{"compound": "amorphous As94La6 oxynitride with 31% N", "method": "ML-r2SCAN", "remark": "a learned potential made the glass", "energy of formation [eV/atom]": -1.40}
{"compound": "amorphous SiO2-La2O3-Ta2O5 (molar ratio 79.5:15.1:5.4)", "method": "ML-r2SCAN", "remark": "a learned potential made the glass", "energy of formation [eV/atom]": -3.12}
{"compound": "amorphous SiO2-La2O3-TiO2 (molar ratio 74.7:14.9:10.3)", "method": "ML-r2SCAN", "remark": "a learned potential made the glass", "energy of formation [eV/atom]": -3.16}
{"compound": "amorphous Bi24Si24Te47Se5", "method": "ML-r2SCAN+D3", "remark": "a learned potential made the glass", "energy of formation [eV/atom]": -0.08}
{"compound": "amorphous Si0.55Ta0.45O1.26N0.65", "method": "ML-r2SCAN", "remark": "a learned potential made the glass", "energy of formation [eV/atom]": -2.18}
{"compound": "amorphous Se58Sb28Ge14", "method": "ML-r2SCAN+D3", "remark": "a learned potential made the glass", "energy of formation [eV/atom]": -0.17}
{"compound": "amorphous Si0.91Al0.06Sc0.03O1.1N0.57", "method": "ML-r2SCAN", "remark": "a learned potential made the glass", "energy of formation [eV/atom]": -2.21}
{"compound": "amorphous Se56Ge31Si13", "method": "ML-r2SCAN+D3", "remark": "a learned potential made the glass", "energy of formation [eV/atom]": -0.22}
{"compound": "amorphous Si0.5Ti0.5O1.61N0.26", "method": "ML-r2SCAN", "remark": "a learned potential made the glass", "energy of formation [eV/atom]": -2.64}
{"compound": "amorphous Si0.77Ti0.16Ta0.07O1.43N0.4", "method": "ML-r2SCAN", "remark": "a learned potential made the glass", "energy of formation [eV/atom]": -2.45}
{"compound": "amorphous Si0.91Y0.09O0.98N0.65", "method": "ML-r2SCAN", "remark": "a learned potential made the glass", "energy of formation [eV/atom]": -2.14}
{"compound": "amorphous Sb24Te22S21As18Se15", "method": "ML-r2SCAN+D3", "remark": "a learned potential made the glass", "energy of formation [eV/atom]": -0.06}
{"compound": "amorphous Al39Si36Ta25 oxide", "method": "ML-r2SCAN", "remark": "a learned potential made the glass", "energy of formation [eV/atom]": -2.98}
{"compound": "amorphous Se77Si14As9", "method": "ML-r2SCAN+D3", "remark": "a learned potential made the glass", "energy of formation [eV/atom]": -0.14}
{"compound": "amorphous SrO-GeO2 (molar ratio 68:32)", "method": "ML-r2SCAN", "remark": "a learned potential made the glass", "energy of formation [eV/atom]": -2.79}
{"compound": "amorphous La2O3-SiO2-TiO2 (molar ratio 33.3:61.3:5.3)", "method": "ML-r2SCAN", "remark": "a learned potential made the glass", "energy of formation [eV/atom]": -3.40}
{"compound": "amorphous SiO2-Al2O3-Sc2O3 (molar ratio 72.6:19.7:7.6)", "method": "ML-r2SCAN", "remark": "a learned potential made the glass", "energy of formation [eV/atom]": -3.05}
{"compound": "amorphous S72Ge21As7", "method": "ML-r2SCAN+D3", "remark": "a learned potential made the glass", "energy of formation [eV/atom]": -0.16}
{"compound": "amorphous Si26Ga5Se69", "method": "ML-r2SCAN+D3", "remark": "a learned potential made the glass", "energy of formation [eV/atom]": -0.37}
{"compound": "amorphous As42Te47Se11", "method": "ML-r2SCAN+D3", "remark": "a learned potential made the glass", "energy of formation [eV/atom]": 0.10}
{"compound": "amorphous Al2O3-GeO2-SrO (molar ratio 28.2:35.9:35.9)", "method": "ML-r2SCAN", "remark": "a learned potential made the glass", "energy of formation [eV/atom]": -2.89}
{"compound": "amorphous Te33As24Si21Ge15S7", "method": "ML-r2SCAN+D3", "remark": "a learned potential made the glass", "energy of formation [eV/atom]": 0.02}
{"compound": "amorphous As54La29Sr14Ti3 oxynitride with 30% N", "method": "ML-r2SCAN", "remark": "a learned potential made the glass", "energy of formation [eV/atom]": -2.15}
{"compound": "amorphous SiO2-HfO2-La2O3 (molar ratio 51:44.8:4.2)", "method": "ML-r2SCAN", "remark": "a learned potential made the glass", "energy of formation [eV/atom]": -3.13}
{"compound": "amorphous SiO2-Ta2O5-SrO (molar ratio 76.4:12.4:11.2)", "method": "ML-r2SCAN", "remark": "a learned potential made the glass", "energy of formation [eV/atom]": -2.97}
{"compound": "amorphous Al2O3-SiO2-TiO2 (molar ratio 49.3:37.3:13.4)", "method": "ML-r2SCAN", "remark": "a learned potential made the glass", "energy of formation [eV/atom]": -3.07}
{"compound": "amorphous Te53Se28Sb10Si9", "method": "ML-r2SCAN+D3", "remark": "a learned potential made the glass", "energy of formation [eV/atom]": -0.04}
{"compound": "amorphous Sr31Ga28As22Mg19 oxide", "method": "ML-r2SCAN", "remark": "a learned potential made the glass", "energy of formation [eV/atom]": -2.61}
{"compound": "amorphous Se42Ge33As15Ga10", "method": "ML-r2SCAN+D3", "remark": "a learned potential made the glass", "energy of formation [eV/atom]": -0.16}
{"compound": "amorphous SiO2-La2O3-Ta2O5-Al2O3 (molar ratio 63:24:9.6:3.4)", "method": "ML-r2SCAN", "remark": "a learned potential made the glass", "energy of formation [eV/atom]": -3.25}
{"compound": "amorphous Si61Mg39 oxynitride with 28% N", "method": "ML-r2SCAN", "remark": "a learned potential made the glass", "energy of formation [eV/atom]": -2.35}
{"compound": "amorphous Te85La15 oxide", "method": "ML-r2SCAN", "remark": "a learned potential made the glass", "energy of formation [eV/atom]": -1.74}